| Formula | Symmetry | Theory | Density [g/cm³] |
|---|---|---|---|
| Si6H20CuZnO16 | P-1 | ML-r2SCAN+U+rVV10 | 2.16 |
| SrHg2Pd3O9 | R-3, #148 | ML-r2SCANh | 8.54 |